Nb5Cu3Ge2Ru7 [C2/m] | ML-DFT (r2SCAN) | interband part of Im ε(ω) at a photon energy of 2 eV: 35
Ba3Cr5In9Ni [Cmm2] | ML-DFT (r2SCAN) | interband part of Im ε(ω) at a photon energy of 2 eV: 20
LaNi₂Sb₂ [P4/nmm] | ML-DFT (r2SCAN) | interband part of Im ε(ω) at a photon energy of 2 eV: 16
Mg2PdSn2 [C2/m] | ML-DFT (r2SCAN) | interband part of Im ε(ω) at a photon energy of 2 eV: 23
Sr₂IrPtZn₆ [Fm-3m] | ML-DFT (r2SCAN) | interband part of Im ε(ω) at a photon energy of 2 eV: 7
ScPt₃ [Pm-3m] | ML-DFT (r2SCAN) | interband part of Im ε(ω) at a photon energy of 2 eV: 27
BaTa₅AlCo₅Ni₂ [P-3m1] | ML-DFT (r2SCAN) | interband part of Im ε(ω) at a photon energy of 2 eV: 23
Sr₂NiGa₁₀ [I4/mmm] | ML-DFT (r2SCAN) | interband part of Im ε(ω) at a photon energy of 2 eV: 25